Approximate values: calculated results with some random noise added.

The approximate r2SCAN (VASP, relaxed, k points: 4) prediction for the E$_{seg}$ (bulk → site) of the aluminum dopant replacing germanium at site 3 of atomic plane 5 (coordinated by 1 Ge and 3 Si) at the interface between Si$_{0.5}$Ge$_{0.5}$ and amorphous Ti$_{0.50}$(Si,Ge)0.50, sample 4 is about -0.12 eV.
For substitutional Zn on the Al or Ga site at the Al$_{0.25}$Ga$_{0.75}$As/GaAs(001) heterointerface (sheet concentration of 1.56×10¹⁴ atoms/cm²), the energy for Al-site substitution in the second Al$_{0.25}$Ga$_{0.75}$As atomic layer with respect to the main interfacial site expected from approximate r2SCAN meta-GGA is 0.02 eV.
Approximate r2SCAN meta-GGA partition energy ΔE$_{part}$ (in Ge relative to in Si) for O_i at the Ge/Si(110) heterointerface (sheet concentration of 1.59×10¹⁴ atoms/cm²): about 1.6 eV.
For cubic MgAl$_{2}$O$_{4}$(100) with a tetragonal ZrSiSe(001) overlayer (remark: this method failed a lab check: work of separation), approximate r2SCAN+rVV10 gives the work of separation as about 0.62 J/m^2.
